Values estimated by a neural network for real and hypothetical materials

| Crystal | Symmetry | Method | Remark | Result |
|---|---|---|---|---|
| PbMnO$_{2}$Cl | Cmcm, #63 | ML-r2SCAN+U | - | average electron effective mass 1.1 m_e |
| β-Al$_{0.75}$In$_{0.5}$Ga$_{0.75}$O$_{3}$/β-Ga$_{1.25}$Al$_{0.75}$O$_{3}$, pseudomorphic on β-AlGaO$_{3}$($\bar{2}$01) | - | an ML model of a dielectric-dependent hybrid+SOC | this method failed a lab check | conduction-band offset (β-Al$_{0.75}$Ga$_{1.25}$O$_{3}$ minus β-Al$_{0.75}$In$_{0.5}$Ga$_{0.75}$O$_{3}$) 0.5 eV |
| 6H SiC(10-10) on P-421m BaSe3(001) | - | ML-r2SCAN+rVV10 | this method failed a lab check | work of separation W$_{sep}$ 1.9 J/m2 |
| TaCo$_{7}$Ni$_{8}$As$_{8}$ | Pm, #6 | ML-r²SCAN | - | estimated band gap E$_{g}$ 0.0 eV |
| glassy ZrLaON (21.4 at.% Zr, 18.3 at.% La, 40.4 at.% O and 19.9 at.% N) | - | ML-r²SCAN | a learned potential made the glass | low-frequency dielectric constant 27 |
| Mg$_{2}$InFe$_{2}$Ni$_{2}$Sn$_{7}$ | Pmmm, #47 | ML-r²SCAN | - | Drude plasma energy ħΩ_p 2.9 eV |
| Sc$_{4}$SiTe | C2/c, #15 | ML-HSE06 | - | estimated band gap E$_{g}$ 0.0 eV |
| Nd$_{4}$CuO$_{7}$ | C2/m, #12 | ML-r2SCAN+rVV10 | - | K$_{0}$ 145 GPa |